Approximate values from a learned model (not simulated directly).

| Formula | Theory | Interface energy [J/m²] |
|---|---|---|
| La₂Sn₅ in contact with GaAs (100) | ML-r2SCAN | -0.04 |
| Mg in contact with 4H-SiC (000-1) | ML-r2SCAN | 1.08 |
| Ir in contact with InAlAs₂ (110) | ML-r2SCAN | 0.85 |
| NbB2 on AlSb(001) | ML-r2SCAN | 1.36 |
| WGe₂ in contact with Si (100) | ML-r2SCAN | 1.13 |
| LaSi2 on Cd2SeTe(001) | ML-r2SCAN | -0.93 |
| TiP on Si(111), with segregated Mo | ML-r2SCAN | 1.11 |
| IrSi on Ge(111) | ML-r2SCAN | 0.99 |
| Ti₅Ge₃ in contact with BP (001) | ML-r2SCAN | 1.13 |
| Cr₃Ga in contact with InAs (100) | ML-r2SCAN | 1.48 |
| HfMo2 on AlAs(001) | ML-r2SCAN | 0.72 |
| Nb3Pb on CdZnTe2(001) | ML-r2SCAN | 0.61 |
| TiCu₂Al in contact with GaN (000-1) | ML-r2SCAN | 0.63 |
| YCu₂ in contact with AlGaAs₂ (110) | ML-r2SCAN | -0.61 |
| Pt₂Si in contact with α-Ga₂O₃ (0001) | ML-r2SCAN | 0.42 |
| C₄₉-TiSi₂ in contact with CdSe (000-1) | ML-r2SCAN | 0.25 |